Machine-learning estimates.

When a La(0001) (P6$_{3}$/mmc) contact to Sr$_{2}$B$_{2}$O$_{5}$(001) (P2$_{1}$/c) is calculated with ML-r2SCAN+rVV10 with HSE06 band edges (remark: this method failed a lab check), the electron injection barrier is 1.01 eV.
When Pnma NiGe(001) on R-3m GaGeTe(0001) is calculated with ML-r2SCAN+rVV10 with HSE06 band edges (remark: this method failed a lab check), the electron injection barrier is 0.23 eV.
We ran ML-r2SCAN+rVV10 with HSE06 band edges on an Ir(110) (Fm$\bar{3}$m) contact to Cd$_{2}$SnO$_{4}$(101) (Imma) [spinel (111)] (remark: this method failed a lab check) and found that its electron injection barrier is -0.50 eV.
When a MnPt(110) (P4/mmm) contact to Al$_{2}$TiO$_{5}$(010) (Cmcm) is calculated with ML-r2SCAN+rVV10 with HSE06 band edges (remark: this method failed a lab check), the electron injection barrier is 0.83 eV.
When a TiSi(001) (Pnma) contact to InSb(100) (F$\bar{4}$3m) is calculated with ML-r2SCAN+rVV10 with HSE06 band edges (remark: this method failed a lab check), the electron injection barrier is -0.05 eV.
When a Nb$_{2}$Se$_{3}$(10$\bar{1}$) (P2$_{1}$/m) contact to La$_{2}$O$_{2}$S(0001) (P$\bar{3}$m1) is calculated with ML-r2SCAN+rVV10 with HSE06 band edges (remark: this method failed a lab check), the electron injection barrier is 1.95 eV.
When a TiGe$_{2}$(010) (Fddd) contact to ZrO$_{2}$(101) (P4$_{2}$/nmc), lattice match 3 is calculated with ML-r2SCAN+rVV10 with HSE06 band edges (remark: this method failed a lab check), the electron injection barrier is 1.50 eV.
We ran ML-r2SCAN+rVV10 with HSE06 band edges on a Ni$_{3}$P(110) (I$\bar{4}$) contact to IrP$_{3}$(100) (Im$\bar{3}$) (remark: this method failed a lab check) and found that its electron injection barrier is 1.16 eV.
We ran ML-r2SCAN+rVV10 with HSE06 band edges on a PrHg(100) (Pm$\bar{3}$m) contact to BaHfSb$_{2}$(001) (P4/nmm) (remark: this method failed a lab check; 4f levels left out) and found that its electron injection barrier is -0.13 eV.
We ran ML-r2SCAN+rVV10 with HSE06 band edges on a TiSe$_{2}$(0001) (P$\bar{3}$m1) contact to Rb$_{2}$ZnCl$_{4}$(010) (Pnma) (remark: this method failed a lab check) and found that its electron injection barrier is 3.48 eV.
We ran ML-r2SCAN+rVV10 with HSE06 band edges on a FeRh(100) (Pm$\bar{3}$m) contact to BaO(100) (Fm$\bar{3}$m) (remark: this method failed a lab check) and found that its electron injection barrier is 0.44 eV.
We ran ML-r2SCAN+rVV10 with HSE06 band edges on an YSe(100) (Fm$\bar{3}$m) contact to Ba$_{2}$ZnN$_{2}$(001) (I4/mmm) (remark: this method failed a lab check) and found that its electron injection barrier is 0.12 eV.
When a TaTe$_{2}$(20$\bar{1}$) (C2/m) contact to BN(0001) (P6$_{3}$/mmc), lattice match 2 is calculated with ML-r2SCAN+rVV10 with HSE06 band edges (remark: this method failed a lab check), the electron injection barrier is 3.58 eV.
When a Pd(111) (Fm$\bar{3}$m) contact to LiCl(100) (Fm$\bar{3}$m) is calculated with ML-r2SCAN+rVV10 with HSE06 band edges (remark: this method failed a lab check), the electron injection barrier is 4.18 eV.
We ran ML-r2SCAN+rVV10 with HSE06 band edges on Pm-3m HoHg(110) on F-43m BP(110) (remark: this method failed a lab check; 4f levels left out) and found that its electron injection barrier is 1.26 eV.
We ran ML-r2SCAN+rVV10 with HSE06 band edges on a Sc$_{2}$C(0001) (P$\bar{3}$m1) contact to ZnRh$_{2}$O$_{4}$(110) (Fd$\bar{3}$m) (remark: this method failed a lab check) and found that its electron injection barrier is 1.29 eV.
We ran ML-r2SCAN+rVV10 with HSE06 band edges on an YbSi$_{2}$(11$\bar{2}$1) (P6/mmm) contact to BAs(110) (F$\bar{4}$3m) (remark: this method failed a lab check) and found that its electron injection barrier is 1.46 eV.
We ran ML-r2SCAN+rVV10 with HSE06 band edges on a Ni$_{3}$P(110) (I$\bar{4}$) contact to Sb$_{2}$Se$_{3}$(100) (Pnma) (remark: this method failed a lab check) and found that its electron injection barrier is 0.48 eV.
When a CoB(110) (Pnma) contact to Li$_{2}$Te(111) (Fm$\bar{3}$m), lattice match 2 is calculated with ML-r2SCAN+rVV10 with HSE06 band edges (remark: this method failed a lab check), the electron injection barrier is 1.56 eV.
We ran ML-r2SCAN+rVV10 with HSE06 band edges on a PtSn$_{2}$(111) (Fm$\bar{3}$m) contact to RbTmS$_{2}$(0001) (R$\bar{3}$m) (remark: this method failed a lab check; 4f levels left out) and found that its electron injection barrier is 3.01 eV.
We ran ML-r2SCAN+rVV10 with HSE06 band edges on a Co$_{2}$AlSi$_{2}$(0001) (P$\bar{3}$m1) contact to CsICl$_{2}$(01$\bar{1}$2) (R$\bar{3}$m) (remark: this method failed a lab check) and found that its electron injection barrier is 1.83 eV.
We ran ML-r2SCAN+rVV10 with HSE06 band edges on a Hf$_{5}$Te$_{4}$(110) (I4/m) contact to In$_{2}$O$_{3}$(110) (Ia$\bar{3}$) (remark: this method failed a lab check) and found that its electron injection barrier is -0.42 eV.
We ran ML-r2SCAN+rVV10 with HSE06 band edges on a ZrB$_{12}$(100) (Fm$\bar{3}$m) contact to B$_{6}$O(10$\bar{1}$1) (R$\bar{3}$m) (remark: this method failed a lab check) and found that its electron injection barrier is 1.37 eV.
When a Ni$_{2}$Si(100) (Pnma) contact to PbI$_{2}$(0001) (P6$_{3}$mc) [4H polytype] is calculated with ML-r2SCAN+rVV10 with HSE06 band edges (remark: this method failed a lab check), the electron injection barrier is -0.25 eV.